Compound, Symmetry, Theory, Longitudinal speed of sound [km/s]
BiCrPd8, "Ibca, no. 73", ML-r2SCAN, 4.29
AlCo2La2, "C2/c, no. 15", ML-r2SCAN, 3.65
Ga16Hf3La8Sn2V3, "P4/mmm, no. 123", ML-r2SCAN, 4.31
Sc5GaAl4, P4/mmm, ML-r2SCAN, 6.26
In2IrRh2, "Immm, no. 71", ML-r2SCAN, 4.62
Ni3P2Y, "C2/m, no. 12", ML-r2SCAN, 6.38
AgN2NiO6, "C2/c, no. 15", ML-r2SCAN+U, 4.21
Cl16CoCs7Ti2Tl, "P1, no. 1", ML-r2SCAN, 2.62